# Values estimated by a neural network

Calculations on amorphous Co61H27Si8O4 at 1.690 g/cm³ with ML-r²SCAN+rVV10 (remark: a learned potential made the glass) yield a modulus of elasticity of 113 GPa.